Predictions of a model fitted to DFT for known or invented materials (not simulated directly).

Mg4Sb2O9 [P-3c1]; ML-DFT (r2SCAN); frequency of the uppermost LO branch as q → 0: 759 1/cm
Ti4As2O11 [C2/c], (130) surface; ML-DFT (r2SCAN); estimated band gap energy at the crystal face: 2.38 eV
As1 Ge1 Ir2 La1 [P4/nmm]; ML-DFT (r2SCAN); imaginary part of the interband dielectric function at 1.25 eV: 23.5
Gd2 O7 W2 [I4$_1$/a]; ML-r2SCAN+U shifted to the HSE06 gap; refractive index for 589 nm light polarised parallel to the c-axis: 2.30